Please note that all values here are machine-learned estimates of the indicated method's results, not actual calculations or measurements. Some random noise has been added.

Within the ML-hybrid DFT (HSE06) approximation, the binding energy (positive if they attract) (between neutral defects) for the C–H complex (C$_\text{Si}$–H$_\text{i}$) in zinc blende SiGe (F$\bar{4}$3m, cubic, ordered alloy phase) takes the value 1.5 eV.
For a pair made of a Be substitutional on Ge and a Mn substitutional on Si (BeGe–MnSi) in zinc-blende Si0.5Ge0.5 (ordered arrangement of the alloy atoms), we find the ML-hybrid DFT (HSE06) binding energy of the complex (energy released on pairing) for neutral pair from neutral constituents to be 0.80 eV.
Next is substitutional sulfur on the Si site placed at the Ir2Si-on-Si (111) interface (remark: an idealized interface), where ML-DFT (r2SCAN) puts the minimum segregation energy (interface minus semiconductor interior, at the most favourable site) at about -1.9 eV.
Property: binding energy of the complex (energy released on pairing) for neutral defects; system: a Ba-for-Ge substitution paired with a Zr-for-Si substitution in zinc-blende Si₀.₅Ge₀.₅ (F-43m, an ordered alloy); ML-hybrid DFT (HSE06) value: about 2.5 eV.
ML-DFT (r2SCAN) puts the segregation energy (energy change on moving the dopant from inside the semiconductor to its most stable interface site) for an interstitial silver atom at an interface site in the ZrGe/Ge (001) stack (remark: an idealized interface) at -1.84 eV.
The ML-hybrid DFT (HSE06) Eb (neutral pair from neutral constituents, positive = bound) for the Liᵢ–Znᵢ complex in indium phosphide (InP) is 1.01 eV.
The predicted film-substrate work of separation (including relaxation, with the impurity remaining on the surface where it is more stable) for the Mo (110)/N-ended Ta2N (11-21) (ε-Fe2N type) interface after the addition of 2.9 atoms of carbon per square nanometre (remark: this method has passed no lab check, and failed one on pairs that react), using ML-r2SCAN+rVV10, is about 3.7 J m⁻².
Within the ML-hybrid DFT (HSE06) approximation, the binding energy (positive if they attract) (between neutral defects) for the (Nᵢ + S_C) complex in 4H-silicon carbide takes the value about 1.93 eV.
According to ML-DFT (r2SCAN), the segregation energy (best interface site versus semiconductor bulk, negative values favour pile-up) for interstitial sulfur sitting between the Er5Si3 film and the Si (001) surface (remark: an idealized interface) equals about -6.05 eV.
In ML-hybrid DFT (HSE06), the pairing energy (neutral pair from neutral constituents, > 0 is attractive) associated with substitutional Ca adjacent to substitutional Ti in diamond-cubic germanium is 2.0 eV.
[ML-DFT (r2SCAN)] The segregation energy (final minus initial energy as the dopant leaves the semiconductor interior for the best interface site) for an extra zinc atom between lattice sites at the Ti (hcp)/Si (110) interface (remark: an idealized interface) is -2.8 eV.
For the CuAu (101)/TiSi2 (010) (C49 structure) junction incorporating 12.8 atoms of titanium per square nanometre (remark: this method has passed no lab check, and failed one on pairs that react), the relaxed adhesion energy (work per area to split the interface, minimized over which surface keeps the impurity) expected from ML-r2SCAN+rVV10 is about 3.9 J m⁻².
Modelling Ag (001) in contact with Al-ended Ti2AlC (0001) (211 MAX type) across an interface containing fluorine impurities at 5.2e14 cm⁻² (remark: not checked against measurements) with ML-DFT (r2SCAN), one finds that the relaxed adhesion energy (work per area to split the interface, minimized over which surface keeps the impurity) is about 1.0 J m⁻².
For a system consisting of a-Ta0.9Nb0.1O2.5 on Si (001) with an extra nitrogen atom between lattice sites at the interface (remark: an idealized interface; a learned potential made the glass), the ML-DFT (r2SCAN) energy of segregation (dopant at the optimal interface site minus dopant in the semiconductor) is -0.5 eV.
The attachment energy (one extra neutral interstitial joining a neutral cluster, positive if bound) for the W_i defect bound to a complex of one vacancy and one S on adjoining lattice sites in diamond cubic silicon, according to ML-hybrid DFT (HSE06), is 2.4 eV.
Modelling Mo3Ga on Si (001) with the nickel interstitial at the interface (remark: an idealized interface) with ML-DFT (r2SCAN), one finds that the bulk-to-interface segregation energy is about -2.2 eV.
The total binding energy that ML-hybrid DFT (HSE06) assigns to the vacancy-centred STe3V cluster in diamond cubic Si (remark: all defects neutral) is 10.93 eV.
According to ML-DFT (r2SCAN), the interface segregation energy (lowest-energy interface site minus semiconductor bulk site) for the beryllium-on-Si substitution at the buried interface of Ca (fcc)-covered Si (111) (remark: an idealized interface) equals -0.9 eV.
